Compound  Space group  Functional  Remark  Result
Au1 Na1 Nd4 O8  Cmmm, orthorhombic  ML-DFT-HSE06  4f levels left out  predicted band gap 3.41 eV
Al<sub>0.625</sub>Ga<sub>0.375</sub>P/Al<sub>0.3125</sub>Ga<sub>0.6875</sub>As<sub>0.625</sub>P<sub>0.375</sub> heterojunction, (110) orientation, at the in-plane lattice constant of GaAs  -  ML-HSE06 + SOC  this method failed a lab check  hole barrier from the first layer into the second -0.40 eV
P63mc ZnS(0001)B [4H polytype] on Fm-3m CaF2(111)  -  ML-r2SCAN+rVV10  this method failed a lab check  work of separation 0.47 J/m²
(001)-oriented Hg1 Na2 Pb1 S1 Te3 surface  Cm, monoclinic  ML-r2SCAN+rVV10  -  surface energy 0.27 J/m2
monolayer α-In2Se3 (octahedral In down) on Ru(10-11)  -  ML-r2SCAN+rVV10 with HSE06 band edges  this method failed a lab check  electron barrier -0.09 eV
(103)-oriented Hf2 In1 surface  I4/mmm, tetragonal  ML-DFT-r2SCAN  -  work function 4.31 eV
a-Ga<sub>6</sub>Te<sub>72</sub>S<sub>22</sub> (at.%)  -  an ML model of a learned potential  -  density 5.21 g/cm³
MoSiO(PO4)2  P-4  ML-r2SCAN+U  -  shear modulus 35.6 GPa
Pd3 Sc1  I4/mmm, tetragonal  ML-DFT-r2SCAN  -  shear modulus 61 GPa
Cd1 Na8 P8 Zn7  P2/c, monoclinic  ML-DFT-HSE06  -  predicted band gap 1.59 eV
Se6 Tl2 U1 Zr2  C2/m, monoclinic  ML-DFT-HSE06  -  predicted band gap 0.14 eV
corundum-type Cr<sub>2</sub>O<sub>3</sub>(01-12)/HgBeO<sub>2</sub>(11-1) [C2/m] stack  -  ML-r2SCAN+rVV10  this method failed a lab check  work of separation 1.31 J/m²